Estimates, from a fitted model

compound | ML-estimated mean atomic volume [Å^3]
Na3VTa3NO9: 11.85
NaCaZr2F11: 14.22
CrCu3Pb2O8: 13.73
ErTaIn: 22.8
DyAlP2H5BrO9: 11.85
NaCrSi0.42Ge1.58O6: 11.14
AsPH2F10 (P2_1/c): 13.02
CsHgSbS2: 31.4
CuV2O4: 10.44
Co2AsO5: 11.65
Pr2TaInO7: 13.58
La12Hf6I17: 34.7
KNaTl2Se4O13: 16.05
Fe2HI8K3: 36.0
Ca3Sc2SO5: 14.46
Cs2H6TeSeO10: 14.12
AgSn2AsO4 (Pbam): 15.80
NiPH3CO7: 9.54
C5ClCuH7O2S: 11.20
In3GaPt: 22.0
K2AgBr3: 31.5
Pr9SbH8OF (P-1): 19.14
RbC4O3N2H4Cl: 12.85
KCo2H9C5O12: 10.80
K2Ni2Se3O12: 14.21
Yb2O2(SeO4): 12.23
Eu11Na3Si3Se23: 25.5
PtC2O4N3H8Br2: 12.20
RbSb3S5: 27.1
Li4Tm6Lu6Al9Ge12: 19.48
KNa3SnO4: 16.14
Ga8BLa4: 22.5